ML-HSE06 gives a vacant barium site (Va_Ba) in BaLaSbO5 in Pnma (remark: further charges may be stable) a (0/1−) acceptor level above the valence band of 0.90 eV. ML-r2SCAN predicts that Be2CaB2S6 in C2/m (remark: without LO-TO splitting) has a highest phonon wavenumber at q = 0 (without LO–TO splitting) of 942 1/cm. ML-r2SCAN+rVV10, without spin-orbit coupling, over all directions gives Zn(OH)Cl in P-3m1 a me* of 0.38 mₑ. ML-r2SCAN predicts that the LiAlGeTe4(112) surface in I-4 has an E_surf of 0.37 J/m². ML-RPBE gives the BaNiSn(001) surface in Pnma a ΔE_H (RPBE) of -0.17 eV. ML-r2SCAN with HSE06 band edges predicts that S vacancy in CuMg2AlS4 in I-42m (in the growth that favours it most) (remark: further charges may be stable) has a defect formation energy at mid-gap of 2.90 eV. ML-r2SCAN+rVV10 predicts that a-SeS (atomic ratio Se:S = 93:7) (remark: a learned potential made the glass) has a Young's modulus of 11.3 GPa. ML-r2SCAN+rVV10 predicts that TlAgI4 in C2/c has an E_form of -0.32 eV atom⁻¹. ML-r2SCAN+rVV10 gives the (011) surface of BaSe in Pnma (from the bulk band edges) an IP of 4.20 eV. ML-r2SCAN predicts that TiSi2 on SiGe(110) has an interfacial energy γ of 1.45 J/m². ML-r2SCAN+rVV10 predicts that the (100) surface of Ba8Sb5Cl in I-4 has an IP of 3.22 eV. ML-r2SCAN+rVV10 with HSE06 band edges predicts that the copper(111)–sodium tantalate (120) interface has a Schottky barrier Φn of 0.17 eV. ML-r2SCAN+rVV10 with HSE06 band edges predicts that trigonal lanthanum oxide (0001) covered by niobium iron antimonide (110) has an Ev(NbFeSb) - Ev(La2O3) of 3.10 eV. ML-DD-RSH-CAM with spin-orbit coupling predicts that Ba6Hg6Se3O20 in P21212 has an estimated bandgap energy of 3.96 eV. ML-r2SCAN+rVV10 with HSE06 band edges predicts that silver chloride (100) covered by zinc selenide (110) has an Ev(ZnSe) - Ev(AgCl) of 0.65 eV. ML-r2SCAN+rVV10 predicts that trititanium aluminide (10-10)/tantalum diboride (10-11) (remark: this method failed a lab check) has a work of separation per unit area of 4.07 J/m². ML-r2SCAN+rVV10 gives a-Ga33Hf5.8O61.2 (remark: a learned potential made the glass) a density (d) of 5.99 g/cm^3. ML-r2SCAN gives the LiGa2GePt2Au(111) surface in C2/m an E_surf of 0.87 J/m². ML-r2SCAN+rVV10 gives ML WSSe (S side down) on a nickel disilicide (110) electrode a work of adhesion W_adh for rigid separation of 0.36 J/m². ML-r2SCAN predicts that PbHf7O16 in P1 has a G of 93 GPa. ML-r2SCAN+rVV10 gives Ca3SnSe4 in Pmmm a hole effective mass of 0.286 mₑ. ML-r2SCAN gives the Ru7Al24SbN32(010) surface in Cm an E_surf of 2.15 J/m². ML-r2SCAN predicts that Y2NiIr4B3 in P-4m2 has a plasma energy of 2.99 eV. ML-r2SCAN+rVV10 gives ML lead iodide on a palladium(111) electrode a work of adhesion W_adh for rigid separation of 1.11 J/m².